At the ML-r2SCAN+rVV10 level, the Cs2SnCl6 (110)/Bi2Se3 (0001) interface (remark: this method failed a lab check) shows an ideal work of separation of 0.16 J/m².